Table 1. Selected properties of CuCON0.7S0.3. ML-estimated energy gap: 3.31 eV
The standard ML-estimated Debye θ of LaNi2P0.97Ge1.03 is 392 K.
Chapter 3 focuses on CaNa2Te2, with an ML-estimated maximum zone-centre phonon frequency of 190 cm-1.
The ML-estimated total thermal conductivity characteristic of Cd0.11Mg0.89Se is 5.5 W/(m K).
Ag3S4P0.97As0.03    ML-estimated band gap energy    2.30 eV
The ML-estimated lowest direct gap of SbBr [Cmcm, No. 63] equals 1.27 eV.
OK so K0.97Rb0.03Zn2BCl2O3 has an ML-estimated bandgap of 6.23 eV.
Q: What is the ML-estimated fundamental band gap of P2W4O13?
A: 0.80 eV.